Estimated by a model fitted to DFT

We ran ML-HSE06 on Hf on O's site next to interstitial Na in polar orthorhombic HfO2 (remark: shallow levels aren't counted) and found that its (-1/-3) level measured from the valence band maximum is 5.67 eV.